Estimates from a network trained on simulations for materials that may not exist (not calculations)

[ML-r2SCAN meta-GGA] Y5Al3Zr3O18 in C2/m, (111) surface: VBM depth below vacuum = 6.31 eV
[ML-r2SCAN meta-GGA] Ba6Fe8S15 in #87, (001) surface: VBM depth below vacuum = 4.01 eV